# Values estimated by a neural network for known or invented materials (not first-principles results)

[ML-r2SCAN] cubic Li₄Gd₃Ge₃O₁₂I in P-43n, Gd and Ge on each other's sites, charge: 0: E_f (close antisite pair) = 4.00 eV
[ML-r2SCAN] trigonal CaMgNi₂P₄O₁₄ in P3, Mg and Ni on each other's sites, charge: 0: E_f (close antisite pair) = 0.06 eV
[ML-r2SCAN] monoclinic Ti₄O₃N in Pm, O and N on each other's sites, charge: 0: E_f (close antisite pair) = 0.02 eV
[ML-r2SCAN] BaNb2O6 in P21/c, Nb and Ba on each other's sites, charge: 0: E_f (close antisite pair) = 5.12 eV
[ML-r2SCAN] KTlZnB2O5 in P-1, Zn and B on each other's sites, charge: 0: E_f (close antisite pair) = 1.78 eV
[ML-r2SCAN] hexagonal TmPdZn in P-62m, Pd and Zn on each other's sites, charge: 0: E_f (close antisite pair) = 0.72 eV
[ML-r2SCAN] Rh3Cu in P63/mmc, Rh and Cu on each other's sites, charge: 0: E_f (close antisite pair) = 0.07 eV
[ML-r2SCAN] Mg2TiO4 in Pnma, Mg and Ti on each other's sites, charge: 0: E_f (close antisite pair) = 2.30 eV
[ML-r2SCAN] tetragonal Sr₂ZrO₄ in I4/mmm, Sr and Zr on each other's sites, charge: 0: E_f (close antisite pair) = 3.53 eV
[ML-r2SCAN] CaTeO3 in P21/c, Ca and Te on each other's sites, charge: 0: E_f (close antisite pair) = 2.71 eV
[ML-r2SCAN] tetragonal Cs₂Ir₉Al₇Sb₂ in P4/nmm, Sb and Ir on each other's sites, charge: 0: E_f (close antisite pair) = 2.95 eV
[ML-r2SCAN] tetragonal Zr₂In in I4/mmm, Zr and In on each other's sites, charge: 0: E_f (close antisite pair) = 1.29 eV
[ML-r2SCAN+U] tetragonal FeAs₂O₄ in P4₂/mbc, Fe and As on each other's sites, charge: 0: E_f (close antisite pair) = 2.14 eV
[ML-r2SCAN] tetragonal Pt₂RhGe in P4/mmm, Pt and Rh on each other's sites, charge: 0: E_f (close antisite pair) = 0.22 eV
[ML-r2SCAN] ZrCrSi in Pnma, Cr and Zr on each other's sites, charge: 0: E_f (close antisite pair) = 1.97 eV
[ML-r2SCAN] hexagonal SnReS₂ in P6₃/mmc, Sn and Re on each other's sites, charge: 0: E_f (close antisite pair) = 5.61 eV
[ML-r2SCAN] skutterudite RhAs₃, As and Rh on each other's sites, charge: 0: E_f (close antisite pair) = 4.75 eV
[ML-r2SCAN] triclinic BaSrSi₄O₄N₄ in P1, N and Si on each other's sites, charge: 0: E_f (close antisite pair) = 10.28 eV
[ML-r2SCAN+rVV10] Ra7Sr4Te10Se in P2/c, Ra and Te on each other's sites, charge: 0: E_f (close antisite pair) = 6.72 eV
[ML-r2SCAN] cubic CaIr in Pm-3m, Ir and Ca on each other's sites, charge: 0: E_f (close antisite pair) = 3.30 eV
[ML-r2SCAN+U] rhombohedral MgBa₄O₈ in R-3m, Mg and Ba on each other's sites, charge: 0: E_f (close antisite pair) = 2.25 eV
[ML-r2SCAN] Mn(SeO4)F in C2/m, F and O on each other's sites, charge: 0: E_f (close antisite pair) = 1.44 eV
[ML-r2SCAN] Ca2Au8Sn in C2/m, Au and Sn on each other's sites, charge: 0: E_f (close antisite pair) = 0.13 eV
[ML-r2SCAN] Ti4AlIr7 in P-1, Al and Ir on each other's sites, charge: 0: E_f (close antisite pair) = 0.96 eV
[ML-r2SCAN] monoclinic Ca₅LaN₄ in C2/m, La and Ca on each other's sites, charge: 0: E_f (close antisite pair) = 0.16 eV
[ML-r2SCAN] tetragonal Sr₄Zr₃O₁₀ in I4/mmm, Sr and Zr on each other's sites, charge: 0: E_f (close antisite pair) = 3.21 eV
[ML-r2SCAN] orthorhombic V₃GaSe in Cmcm, Ga and V on each other's sites, charge: 0: E_f (close antisite pair) = 2.16 eV
[ML-r2SCAN+U] monoclinic MoSi₂O₇ in Cc, Mo and Si on each other's sites, charge: 0: E_f (close antisite pair) = 2.17 eV
[ML-r2SCAN] Ho3Pd2Rh9 in Immm, Rh and Pd on each other's sites, charge: 0: E_f (close antisite pair) = -0.10 eV
[ML-r2SCAN] tetragonal SmScSi in I4/mmm, Sm and Sc on each other's sites, charge: 0: E_f (close antisite pair) = 1.29 eV
[ML-r2SCAN] triclinic LaCoN₃ in P-1, N and Co on each other's sites, charge: 0: E_f (close antisite pair) = 2.81 eV
[ML-r2SCAN] tetragonal MnSi in P4/mmm, Si and Mn on each other's sites, charge: 0: E_f (close antisite pair) = 2.53 eV